Estimated by a model fitted to DFT

With ML-estimated HSE06, we obtain for diffusion of interstitial cobalt in GaN (space group P6$_{3}$mc) (wurtzite, q=0) a migration barrier of 0.65 eV.
Calculations on gallium-site germanium complexed with gallium-site yttrium in zinc-blende GaAs (space group F-43m) with surrogate HSE06 yield a binding energy for neutral defects (positive if bound) of 0.03 eV.